formula; method; remark; n-type SBH [eV]
AlN(0001) with a ScSi overlayer; ML-r2SCAN with HSE06 band edges; this method failed a lab check; 2.1